Surrogate-model predictions

Fm-3m Th(110) on Pca21 ZrO2(110) was studied in ML-estimated r²SCAN+rVV10 (remark: this method failed a lab check: work of separation), where its interfacial work of separation equals 2.53 J m⁻².
Within ML-estimated r²SCAN+rVV10, the YIr2(100)/Nb3Te(100) interface is found to have an interfacial work of separation of 5.02 J m⁻².